Machine-learning estimates, not calculations

Task: estimate the surrogate r²SCAN+rVV10 result for the Sc<sub>5</sub>Ge<sub>3</sub>(0001)/La<sub>4</sub>O<sub>4</sub>Se<sub>3</sub>(100) interface (remark: this method failed a lab check: work of separation).
Answer: work of separation 1.9 J/m²

Q: What does surrogate r²SCAN+rVV10 give for the ErMg(111)/Fe<sub>4</sub>N(100) interface?
A: The work of separation is 3.1 J/m².

Task: estimate the surrogate r²SCAN+rVV10 result for the HoTl(100)/MoN(10-10) interface.
Answer: work of separation 3.7 J/m²

Task: estimate the surrogate r²SCAN+rVV10 result for P63/mmc Co(10-11) on Pnma SrCaSi(001) (remark: this method failed a lab check: work of separation).
Answer: work of separation 2.2 J/m²

Q: What does surrogate r²SCAN+rVV10 give for CuZn(110) in contact with NbB(111) (remark: this method has passed no lab check, and failed one on pairs that react)?
A: The work of separation is 3.3 J/m².

Q: What does surrogate r²SCAN+rVV10 give for the BaZnOS(110)/HfSiO<sub>4</sub>(100) interface?
A: The work of separation is 1.3 J/m².

Task: estimate the surrogate r²SCAN+rVV10 result for Tl(0001) on Ti-ended Ti2SC(0001) (211 MAX structure) (remark: this method has passed no lab check, and failed one on pairs that react).
Answer: work of separation 2.3 J/m²

Q: What does surrogate r²SCAN+rVV10 give for the Ti<sub>2</sub>AlN(0001)/Ta<sub>3</sub>N<sub>5</sub>(001) interface (remark: this method failed a lab check: work of separation)?
A: The work of separation is 4.8 J/m².